Machine-learning estimates, not calculations

cubic Sc2O3, O vacancy neighboring a Na interstitial defect by estimated DFT-HSE06 (remark: shallow levels aren't counted) => trap level E_t − E_v (0/−) 5.54 eV
4H-SiC (space group P63mc), P on C's site next to interstitial Co by ML-DFT-HSE06 (remark: shallow levels aren't counted) => trap level E_t − E_v (2+/+) 1.99 eV